Estimates from a network trained on simulations:

SnSiTe₃ (C2/m)
functional: ML-r2SCAN+rVV10
energy of cohesion: 3.3 eV atom⁻¹

Nb₄IrTi₄ (I4/m)
functional: ML-DFT-r2SCAN
energy of cohesion: 6.0 eV atom⁻¹

C₅H₁₁Cl₂S₃ (P2₁)
functional: ML-r2SCAN+rVV10
energy of cohesion: 3.8 eV atom⁻¹

ordered Sr₀.₅Ca₀.₅SiN₂ (R3̄)
functional: ML-DFT-r2SCAN
energy of cohesion: 5.4 eV atom⁻¹

Sc4Au3Zn (P321)
functional: ML-DFT-r2SCAN
energy of cohesion: 4.2 eV atom⁻¹

Sr₃Sn₂Si₄ (C2/m)
functional: ML-DFT-r2SCAN
energy of cohesion: 3.8 eV atom⁻¹

Co₃In₄B₂ (P6̄2m)
functional: ML-DFT-r2SCAN
energy of cohesion: 4.0 eV atom⁻¹

ScCoZn₂ (Fm3̄m)
functional: ML-DFT-r2SCAN
energy of cohesion: 3.1 eV atom⁻¹

Zr₅NiMoP₁₁ (P1)
functional: ML-r2SCAN+rVV10
energy of cohesion: 5.5 eV atom⁻¹

VOF₃ (R3̄)
functional: ML-DFT-r2SCAN
energy of cohesion: 4.9 eV atom⁻¹

Co₄ZnGa₃ (R3)
functional: ML-DFT-r2SCAN
energy of cohesion: 3.7 eV atom⁻¹

ScCoIrAl (F4̄3m)
functional: ML-DFT-r2SCAN
energy of cohesion: 5.7 eV atom⁻¹